# Machine-learning estimates for real and hypothetical materials (not simulated directly)

## Ba2Sr4Zn4Ga2Sn3 (space group P3m1)
ML-r2SCAN results
Drude plasma frequency calculated with r2SCAN: 1.81 eV